Machine-learning estimates, not calculations

{"compound": "cuprite Cu₂O", "system": "copper–beryllium defect pair (Cuᵢ–Beᵢ)", "method": "estimated HSE06", "pairing energy for neutral defects (> 0 is attractive) [eV]": 0.91}
{"compound": "w-AlN", "system": "lithium–oxygen defect pair (Liᵢ–O(N))", "method": "estimated HSE06", "pairing energy for EF at midgap (> 0 is attractive) [eV]": -0.7}